Surrogate-model predictions

| Compound | Method | Work of separation (WoS) [J m-2] |
|---|---|---|
| I41/amd CaCrO4(100) on P63/mmc SrIn2P2(0001) | ML-estimated r2SCAN+rVV10 | 0.9 |
| orthorhombic Ru4Si3(010)/hexagonal Ru(10-10) junction | ML-estimated r2SCAN+rVV10 | 4.92 |